Surrogate-model predictions

With ML-r²SCAN, we obtain for V(Si)-mediated Ga(Si) diffusion in fluorite-type CoSi₂ a migration barrier of 1.95 eV.

Calculations on interstitial vanadium diffusion in polar orthorhombic HfO₂ (q = +3) with ML-estimated r²SCAN yield a migration barrier of 2.5 eV.

With ML-predicted HSE, we obtain for Sc on Si's site next to Te on Si's site in 4H-SiC (P63mc) a pair binding energy ((Sc(Si)–Te(Si))′ formed from Sc(Si)′ + Te(Si)×, energy released on pairing) of 0.21 eV.

With estimated HSE, we obtain for the Kᵢ-Sb(B) associate in h-BN (P6₃/mmc, No. 194) a pair binding energy (neutral defects, energy released on pairing) of 2.41 eV.